These calculated values have been blurred a little, so none is exact.

[approximate PBE0] The charge-state transition level (4+/2+) referenced to the VBM for the fluorine-nitrogen pair (F_O–N_O) in B1 MgO (remark: F_O–N_O(+4) may not be converged) is 0.61 eV.
The entry for the scandium-titanium pair (Sc_Hf–Ti_Hf) in HfO2 (Pca21) records the approximate HSE06 hybrid DFT charge-state transition level (2−/3−) referenced to the VBM as about 5.6 eV.
Using approximate r2SCAN meta-GGA, we find that the interface segregation energy with respect to a bulk-like site in Si0.25Ge0.75 for indium replacing germanium or silicon at the interface between the Ge layer and the Si0.25Ge0.75(001) substrate (at a coverage of 0.79 × 10¹⁴ atoms cm⁻²) (remark: the alloy is an ordered stand-in) is -0.10 eV.
The predicted Ec(second layer) - Ec(first layer) for the SrZrO3/LaScO3 interface, pseudomorphic on LaScO3(001) (remark: this method failed a lab check: barrier for electrons), using approximate dielectric-dependent hybrid with spin–orbit coupling, is about 0.67 eV.
For the metastable charge-state transition level (0/−) under the CBM for the silicon-vacancy pair (Si_Al–V_O) in sapphire (Al2O3) (remark: Si_Al–v_O can rearrange into a lower defect), the approximate HSE06 hybrid DFT value is 2.11 eV.
With exchange and correlation described by approximate HSE06 hybrid DFT, the interface segregation energy with respect to a bulk-like site in Si0.5Ge0.5 for Al in place of Ge or Si at the interface of Si0.5Ge0.5 on Si(110) (1.19×10¹⁴ per cm²) (remark: the alloy is an ordered stand-in) is about 0.07 eV.
This section concerns Ru in Co at 400 K, whose Gibbs free energy of grain boundary segregation in approximate r2SCAN meta-GGA is about -0.27 eV.
The approximate r2SCAN meta-GGA data give the vacancy formation energy (Evf) for V_Rh-mediated Ni_Rh diffusion in fcc Rh as 1.81 eV.
In this work, the interface segregation energy with respect to a bulk-like site in In0.5Ga0.5As for C in place of As or P at the interface of In0.5Ga0.5As on InP(001) (1.43×10¹⁴ per cm²) at the approximate r2SCAN meta-GGA level is 0.06 eV.
Here the pairing energy (isolated defects minus complex) for (Zr_Ga–O_i)^{2+} formed from Zr_Ga^{+} + O_i^{+} for Zr on Ga's site next to interstitial O in beta-Ga2O3 (C2/m) is given by approximate PBE0 as -0.41 eV.
If approximate r2SCAN meta-GGA is used for Rh dissolved in Al at 900 K, the resulting Gibbs free energy of grain boundary segregation is -0.6 eV.
Within the approximate r2SCAN (VASP, on a learned potential's structure, cutoff ev: 450, mesh ang: 32) approximation, the segregation energy normalised per defect for the Cu Σ3(112) GB with interstitial S (site 1) and substitutional O (small-volume site) takes the value about -0.7 eV.
In this work, the Ec(film) - Ec(substrate) for orthorhombic Rb2PtS2 (011) with a trigonal HfS2 (0001) overlayer at the approximate r2SCAN+rVV10 with HSE06 band edges level is about -1.65 eV.
For Hf on Al's site next to a vacancy of O in theta-Al2O3 (C2/m), the metastable charge-state transition level (2+/+) referenced to the VBM expected from approximate HSE06 hybrid DFT is about 2.31 eV.
Property: Ec(second layer) - Ec(first layer); system: the Al0.625In0.375As/AlSb0.375As0.625 interface, pseudomorphic on GaAs0.6875Sb0.3125(001); approximate HSE06 with spin–orbit coupling value: 0.13 eV.
Within the approximate r2SCAN meta-GGA approximation, the Ev(In0.5Ga0.5As) - Ev(InP) for the In0.5Ga0.5As/InP(001) interface takes the value 0.3 eV.
The approximate r2SCAN with hybrid band edges number for the VBO (barrier for holes) of amorphous Ho2O3 on Ge (remark: a learned potential made the glass; this method failed its lab check; 4f levels left out) is about 1.79 eV.
